formula & symmetry & theory & ionization energy [eV] \\
\hline
orthorhombic C$_6$H$_{12}$BNO$_6$(110) & C222$_1$ & ML-DFT (r2SCAN) & 6.4 \\